Machine-learning estimates, not calculations

Within ML-estimated r2SCAN+rVV10, P6/mmm SrAg5(10-10) on I-42d CuInSe2(101) (remark: this method failed a lab check: work of separation) is found to have an interfacial work of separation of 1.58 J/m².

Within ML-estimated r2SCAN+rVV10, Im-3m W(100) on P4/mcc NbTe4(100) is found to have an interfacial work of separation of 2.62 J/m².

a hexagonal Nb3S4(10-10)/triclinic Ca2V2O7(100) junction was studied in ML-estimated r2SCAN+rVV10 (remark: this method failed a lab check: work of separation), where its interfacial work of separation equals 1.35 J/m².

Within ML-estimated r2SCAN+rVV10, a rhombohedral Zr3O(10-11)/orthorhombic Sr3P4(110) junction (remark: this method failed a lab check: work of separation) is found to have an interfacial work of separation of 2.76 J/m².